Machine-learning estimates for possibly hypothetical materials (not calculations):

When trigonal ordered Ba0.375Sr0.5Ca0.125AgP (space group P-3m1, no. 164) is calculated with ML-r²SCAN, the stiffness matrix element C44 is 31.6 GPa.